Surrogate-model predictions (not first-principles results)

Compound; Symmetry; Case; Method; Remark; Result
interface of β-Al0.25In0.5Ga1.25O3 with β-(Al0.375Ga0.625)2O3, (001) orientation, at the in-plane lattice constant of β-Ga2O3; -; -; an ML model of a dielectric-dependent hybrid+SOC; this method failed a lab check; electron barrier from the first layer into the second 0.82 eV
ScOF (scandium oxyfluoride); Pmmn, No. 59; (001)-oriented surface; ML-r2SCAN+U+rVV10; -; ionization potential 8.24 eV
Cu4Br5; P-1; -; ML-r2SCAN+rVV10; -; formation energy -0.37 eV/atom
VSb2/InAlAs2 (001); -; -; ML-r2SCAN with HSE06 band edges; this method failed a lab check; electron barrier 0.65 eV
Ti5WZn4(104) surface; P4/mmm, No. 123; -; ML-r²SCAN; -; surface energy 2.06 J/m2
interface of Si0.46875Ge0.46875Sn0.0625 with Ge, (110) orientation, at the in-plane lattice constant of Ge0.875Sn0.125; -; -; ML-HSE06+SOC; this method failed a lab check; electron barrier from the first layer into the second -0.01 eV
HgF2 (111)/SrIn2O4 (100) interface; -; -; ML-r2SCAN+rVV10 with HSE06 band edges; -; valence offset (film less substrate) -1.08 eV
P4/mmm TiAl(101) on Fd-3m Si(111); -; -; ML-r2SCAN+rVV10; this method failed a lab check; work of separation 3.06 J/m²
LiSc2Se4; R-3m, No. 166; -; ML-r2SCAN+rVV10; -; estimated band gap 0.00 eV
Li2ZnHfZrN4; R3m, No. 160; v_N[0] center, in the nitrogen-rich limit; ML-r²SCAN; -; formation energy 3.35 eV
amorphous Si87Y13 oxynitride with 11% N; -; -; ML-r²SCAN; a learned potential made the glass; formation energy -2.77 eV/atom
silicon hafnium oxide glass (Si0.73Hf0.27O2); -; -; ML-r2SCAN+rVV10; a learned potential made the glass; formation energy -3.13 eV/atom